Estimated by a model fitted to DFT

estimated HSE06 run on α-quartz silica [P3₂21], V_O-Fᵢ associate finished: pair binding energy for neutral pair from neutral constituents (energy cost of separating the pair) = 3.03 eV
ML-predicted HSE06 run on β-gallium oxide [C2/m], B_Ga-Nᵢ associate finished: pair binding energy for neutral pair from neutral constituents (energy cost of separating the pair) = 0.84 eV
ML-predicted HSE06 run on rutile tin dioxide, Al_Sn-C_O associate finished: pair binding energy for Al_Sn (q = -1) + C_O (q = +4) ⇌ (Al_Sn-C_O) (q = +3) (energy cost of separating the pair) = 2.7 eV
ML-HSE06 run on monoclinic zirconia [P2₁/c], Clᵢ-Niᵢ associate finished: pair binding energy for Clᵢ (q = +1) + Niᵢ (q = +1) ⇌ (Clᵢ-Niᵢ) (q = +2) (energy cost of separating the pair) = 0.24 eV